Surrogate-model predictions for known or invented materials (not simulated directly):

Calculations on a Hf$_{5}$Si$_{3}$/Si(110) Schottky contact, with Zn segregation with ML-r2SCAN meta-GGA yield an interface energy of 0.94 J/m².
With ML-r2SCAN meta-GGA, we obtain for a Hf$_{4}$CuSi$_{4}$/Si(110) Schottky contact an interface energy of 1.02 J/m².
With ML-r2SCAN meta-GGA, we obtain for TaMoN on AlGaSb2(110) an interface energy of 0.43 J/m².
Calculations on Yb3Ge5 on Si(111) with ML-r2SCAN meta-GGA yield an interface energy of 0.39 J/m².
Calculations on PdCu3 on InGaP2(110) with ML-r2SCAN meta-GGA yield an interface energy of 0.55 J/m².
Calculations on TiPdGe on Ga2AsP(110) with ML-r2SCAN meta-GGA yield an interface energy of 0.82 J/m².
Calculations on a Ti$_{3}$Au/Si(100) Schottky contact, with P segregation with ML-r2SCAN meta-GGA yield an interface energy of 0.00 J/m².
With ML-r2SCAN meta-GGA, we obtain for CoSi2 on c-BN(110) an interface energy of 3.93 J/m².
With ML-r2SCAN meta-GGA, we obtain for LaPt5 on Si(111), with segregated S an interface energy of -0.86 J/m².
With ML-r2SCAN meta-GGA, we obtain for YIn on diamond(111) an interface energy of 2.61 J/m².
With ML-r2SCAN meta-GGA, we obtain for a Hf/4H-SiC(000$\bar{1}$) Schottky contact an interface energy of -0.47 J/m².
With ML-r2SCAN meta-GGA, we obtain for a TiGe$_{2}$/ZnS(001) Schottky contact an interface energy of 0.56 J/m².
With ML-r2SCAN meta-GGA, we obtain for a LaS/AlGaSb$_{2}$(110) Schottky contact an interface energy of 0.45 J/m².
With ML-r2SCAN meta-GGA, we obtain for an YSn$_{3}$/Cd$_{2}$SeTe(001) Schottky contact an interface energy of -0.46 J/m².
With ML-r2SCAN meta-GGA, we obtain for a TiPt$_{3}$/Si(100) Schottky contact, with Sb segregation an interface energy of 0.24 J/m².
With ML-r2SCAN meta-GGA, we obtain for YRh2 on CdTe(110) an interface energy of 0.23 J/m².
Calculations on Fe3Si on Cd2SeTe(001) with ML-r2SCAN meta-GGA yield an interface energy of 1.95 J/m².
Calculations on a La$_{3}$In/AlGaSb$_{2}$(110) Schottky contact with ML-r2SCAN meta-GGA yield an interface energy of -1.70 J/m².
With ML-r2SCAN meta-GGA, we obtain for PdSi on 4H-SiC(0001) an interface energy of 1.61 J/m².
Calculations on a CoGa$_{3}$/AlGaAs$_{2}$(001) Schottky contact with ML-r2SCAN meta-GGA yield an interface energy of 0.90 J/m².
With ML-r2SCAN meta-GGA, we obtain for a LaOs$_{2}$/Ga$_{2}$AsSb(001) Schottky contact an interface energy of -1.11 J/m².
Calculations on a ScGa/3C-SiC(110) Schottky contact with ML-r2SCAN meta-GGA yield an interface energy of 1.54 J/m².
Calculations on a PtBi$_{2}$/ZnTe(110) Schottky contact with ML-r2SCAN meta-GGA yield an interface energy of 0.69 J/m².
With ML-r2SCAN meta-GGA, we obtain for Ag3Sb on c-BN(001) an interface energy of 4.99 J/m².
Calculations on a Ni$_{4}$B$_{3}$/Si(110) Schottky contact, with Ir segregation with ML-r2SCAN meta-GGA yield an interface energy of 0.25 J/m².
Calculations on a CoSi/AlAs(001) Schottky contact with ML-r2SCAN meta-GGA yield an interface energy of 1.94 J/m².
With ML-r2SCAN meta-GGA, we obtain for a Ni$_{3}$Si/InAs(110) Schottky contact an interface energy of 1.26 J/m².
With ML-r2SCAN meta-GGA, we obtain for a Nb$_{3}$Rh/GaAs(110) Schottky contact an interface energy of 0.71 J/m².
With ML-r2SCAN meta-GGA, we obtain for Ni on ZnO(000-1) an interface energy of 1.80 J/m².
With ML-r2SCAN meta-GGA, we obtain for a TaGe$_{2}$/6H-SiC(0001) Schottky contact an interface energy of 2.26 J/m².
With ML-r2SCAN meta-GGA, we obtain for a Nb$_{3}$Ir/InAlAs$_{2}$(110) Schottky contact an interface energy of 1.00 J/m².
Calculations on a ScZn$_{12}$/4H-SiC(000$\bar{1}$) Schottky contact with ML-r2SCAN meta-GGA yield an interface energy of 1.74 J/m².